Estimated by a model fitted to DFT

{"formula": "silicon", "case": "Cu interstitial in the first coordination shell of a single S atom replacing Si", "xc": "ML-predicted HSE06", "energy gain upon S_Si(0) + Cu_i(0) → S_Si–Cu_i(0) [eV]": 1.14}
{"formula": "zinc-blende ZnSe", "case": "+2 state of interstitial Cr", "xc": "ML-estimated HSE06", "activation energy for migration [eV]": 0.72}